Estimates for ideal, clean interfaces

1. LaMg3 (110) (Fm-3m) on a VH2 (110) (Fm-3m) substrate: ML-r2SCAN+rVV10 work of separation 2.35 J/m²
2. Sc2C (01-11) (P-3m1) on a WC (10-10) (P-6m2) substrate: ML-r2SCAN+rVV10 work of separation 3.65 J/m²
3. PtTe2 (0001) (P-3m1) on a Pt2Ge3 (001) (Pnma) substrate: ML-r2SCAN+rVV10 work of separation 0.84 J/m²
4. PmPo (100) (Fm-3m) on a CuTe (001) (Pmmn) substrate: ML-r2SCAN+rVV10 work of separation 0.8 J/m²
5. Ni (111) (Fm-3m) on a Ti3AlC2 (0001) (P63/mmc) substrate: ML-r2SCAN+rVV10 work of separation 5.32 J/m²
6. CdSe (11-20) (P63mc) on a PbTe (100) (Fm-3m) substrate: ML-r2SCAN+rVV10 work of separation 0.29 J/m²
7. Th (100) (Fm-3m) on a WN (0001) (P-6m2) substrate: ML-r2SCAN+rVV10 work of separation 5.22 J/m²
8. TaB (111) (Cmcm) on an Y2Si2O7 (010) (C2/m) substrate: ML-r2SCAN+rVV10 (remark: this method failed a lab check: work of separation) work of separation 1.67 J/m²
9. La (0001) (P63/mmc) on a Sb (01-15) (R-3m) substrate: ML-r2SCAN+rVV10 work of separation 2.08 J/m²
10. Cu (100) (Fm-3m) on a ZrRh3 (100) (Pm-3m) substrate: ML-r2SCAN+rVV10 work of separation 3.83 J/m²
11. Sn (100) (I41/amd) on a SiGe (110) (F-43m) substrate: ML-r2SCAN+rVV10 (remark: this method failed a lab check: work of separation) work of separation 1.47 J/m²
12. P63/mmc Ru(10-11) on Pnma NiGe(101): ML-r2SCAN+rVV10 work of separation 4.21 J/m²
13. I4/mmm Pa(101) on R-3m B13C2(0001): ML-r2SCAN+rVV10 work of separation 4.8 J/m²
14. NbRu (110) (P4/mmm) on a TaGe2 (0001) (P6222) substrate: ML-r2SCAN+rVV10 work of separation 4.11 J/m²
15. Pt3Ge (101) (I4/mcm) on a TaO2 (110) (P42/mnm) substrate: ML-r2SCAN+rVV10 work of separation 1.67 J/m²
16. HfC (100) (Fm-3m) on a Ga2Te5 (101) (I4/m) substrate: ML-r2SCAN+rVV10 (remark: this method failed a lab check: work of separation) work of separation 0.86 J/m²
17. NbIr3 (110) (Pm-3m) on a Si3N4 (10-10) (P31c) substrate: ML-r2SCAN+rVV10 (remark: this method failed a lab check: work of separation) work of separation 3.69 J/m²
18. TaC (100) (Fm-3m) on an Y3Ge5 (011) (Fdd2) substrate: ML-r2SCAN+rVV10 work of separation 1.48 J/m²
19. SiC (111)B (F-43m) on a HfS2 (0001) (P-3m1) substrate: ML-r2SCAN+rVV10 work of separation 0.62 J/m²
20. Cmmm Nb5B6(010) on Pnma MgB4(101): ML-r2SCAN+rVV10 (remark: this method failed a lab check: work of separation) work of separation 3.27 J/m²
21. CoSn2 (110) (I4/mcm) on a Ba2ZnO3 (001) (C2/c) substrate: ML-r2SCAN+rVV10 (remark: this method failed a lab check: work of separation) work of separation 0.96 J/m²
22. AlF3 (0001) (R-3c) on a MgPdF6 (0001) (R-3) substrate: ML-r2SCAN+rVV10 work of separation 1.12 J/m²
23. PtGe2 (110) (Pnnm) on an YPd3 (100) (Pm-3m) substrate: ML-r2SCAN+rVV10 work of separation 3.2 J/m²
24. ScB12 (110) (Fm-3m) on a Cu2SiS3 (010) (Cc) substrate: ML-r2SCAN+rVV10 (remark: this method failed a lab check: work of separation) work of separation 2.46 J/m²
25. TiW (100) (Fd-3m) [bcc (100)] on a Ti3AlC (110) (Pm-3m) substrate: ML-r2SCAN+rVV10 work of separation 4.17 J/m²
26. Fm-3m YP(100) on I-43d Y2C3(110): ML-r2SCAN+rVV10 work of separation 1.58 J/m²
27. P212121 Ag2GeO3(001) on Pm-3m KMgH3(110): ML-r2SCAN+rVV10 work of separation 1.76 J/m²
28. Fm-3m PbS(110) on I-42m Cu2CdGeTe4(001): ML-r2SCAN+rVV10 work of separation 0.63 J/m²
29. Rh (111) (Fm-3m) on a BaAgSb (10-10) (P63/mmc) substrate: ML-r2SCAN+rVV10 (remark: this method failed a lab check: work of separation) work of separation 1.69 J/m²
30. Y(0001) on YPO4(100) (zircon structure): ML-r2SCAN+rVV10 (remark: this method failed a lab check: a work of adhesion's change between two substrates) work of separation 1.32 J/m²
31. RuO2 (101) (P42/mnm) on a ZrSiS (001) (P4/nmm) substrate: ML-r2SCAN+rVV10 work of separation 0.66 J/m²
32. Pb (111)/CrB-structured YSi (010) interface: ML-r2SCAN+rVV10 (remark: this method has passed no lab check, and failed one on pairs that react) work of separation 1.35 J/m²